Surrogate-model predictions

surrogate r²SCAN+rVV10 predicts that tetragonal Zr$_9$S$_2$(001)/cubic Ir(111) has an ideal work of separation (W$_{sep}$) of 5.13 J/m2.